Machine-learning estimates, not calculations

Task: estimate the ML-predicted r²SCAN+rVV10 result for Pa-3 CuS2(100) on P-4m2 AlInAs2(001) [zincblende (100)] (remark: this method failed a lab check: work of separation).
Answer: interfacial work of separation 0.66 J/m²